These calculated values have been blurred a little, so none is exact

Q: What does approximate HSE06 hybrid DFT give for F on C's site next to interstitial N in 4H-SiC (P63mc) (remark: F_C–N_i(+2) can rearrange into a lower defect; F_C–N_i can rearrange into a lower defect; N_i can rearrange into a lower defect)?
A: The Eb for F_C^2+ + N_i^0 → (F_C–N_i)^2+ (energy released on pairing) is 3.61 eV.